All results below come from a machine-learned surrogate that estimates what the named method would give; none is a calculation or measurement. Some random noise has been added.

ML-r2SCAN predicts the best-site segregation energy (interface minus semiconductor interior) for the N-on-Si substitution at the silicon(110) face beneath a layer of lutetium (hcp) (remark: an idealized interface) to be -3.4 eV.
The ML-r2SCAN number for the segregation energy (dopant energy at the best interface site minus that inside the semiconductor) of an interface between Ni3Ge (Cu3Au type) and germanium(001) containing an extra Nb atom between lattice sites (remark: an idealized interface) is -2.61 eV.
The ML-r2SCAN functional places the dopant segregation energy (positive if the dopant prefers the semiconductor interior to every interface site) for the Ir2Si (Co2Si type)/silicon(111) heterointerface hosting the B_Si substitutional defect (remark: an idealized interface) at -1.2 eV.
The ML-r2SCAN result for the interfacial segregation energy of the Ag interstitial at the interface between BaSi6 and silicon(001) (remark: an idealized interface) is -2.17 eV.
Property: segregation energy (best interface site versus semiconductor bulk, negative values favour pile-up); system: substitutional C at the amorphous gallium oxide/germanium(001) interface (remark: an idealized interface; a learned potential made the glass); ML-r2SCAN value: -1.4 eV.
ML-r2SCAN puts the segregation energy (dopant energy at the best interface site minus that inside the semiconductor) for an extra W atom between lattice sites at the interface that silicon(001) forms with amorphous Lu0.8Ti0.2O1.6 (remark: an idealized interface; a learned potential made the glass) at 0.0 eV.
For a system consisting of the Pd_i defect at the V3Ge/SiGe(110) interface (remark: an idealized interface), the ML-r2SCAN dopant segregation energy (positive if the dopant prefers the semiconductor interior to every interface site) is -1.65 eV.
Within the ML-r2SCAN approximation, the best-site segregation energy (interface minus semiconductor interior) for interstitial Mo at the boundary between silicon(001) and a film of LaZn4 (relaxed from COD 2018489) (remark: an idealized interface) takes the value -2.0 eV.
The ML-r2SCAN result for the interface segregation energy of Al at a site normally held by Si at the interface that silicon(001) forms with BaGe6 (relaxed from COD 4341768) (remark: an idealized interface) is -1.77 eV.
For reference, the ML-r2SCAN bulk-to-interface transfer energy (dopant energy at the best interface site minus that in the semiconductor) for the Ag interstitial at an interface site in the Zr5Ge3 (Mn5Si3 type)/germanium(110) stack (remark: an idealized interface) is about -2.0 eV.
Modelling the sodium (bcc)/silicon(110) interface with C occupying one Si site (remark: an idealized interface) with ML-r2SCAN, one finds that the dopant segregation energy (positive if the dopant prefers the semiconductor interior to every interface site) is about -0.63 eV.
For Zr2Ag on silicon(001) with Ta at an interstitial site at the interface (remark: an idealized interface), ML-r2SCAN gives the segregation energy (final minus initial energy as the dopant leaves the semiconductor interior for the best interface site) as -2.5 eV.
For reference, the ML-r2SCAN interfacial segregation energy for an interstitial Cu atom sitting between the Ti2Ga3 (relaxed from COD 1522704) film and the germanium(111) surface (remark: an idealized interface) is -2.16 eV.
We consider one Sb atom in place of a host Si atom at an interface site in the gadolinium disilicide/silicon(001) stack (remark: an idealized interface), for which the ML-r2SCAN interface segregation energy is about -1.1 eV.
According to ML-r2SCAN, the segregation energy for Sn substituting for Si at the junction of niobium and SiGe(110) (remark: an idealized interface) equals -0.2 eV.
The value we adopt for the ML-r2SCAN best-site segregation energy (interface minus semiconductor interior) of one Cl atom in an interstitial position at the rhodium (fcc)/silicon(001) interface (remark: an idealized interface) is -3.0 eV.
Method: ML-r2SCAN; property: interfacial segregation energy; structure: the B-on-Si substitution at the interface that silicon(111) forms with tungsten digermanide (remark: an idealized interface); value: -1.0 eV.
With exchange and correlation described by ML-r2SCAN, the energy of segregation (dopant at the optimal interface site minus dopant in the semiconductor) for a single Ni interstitial at the Be5Au/silicon(001) interface (remark: an idealized interface) is -1.4 eV.
